Machine-learning estimates, not calculations

## zinc-blende GaAs in F-43m, nearest-neighbour pair of Li occupying one Ga site and La on the Ga sublattice
surrogate HSE06 results
remark: shallow levels aren't counted
transition level above valence band (0/-1): 0.22 eV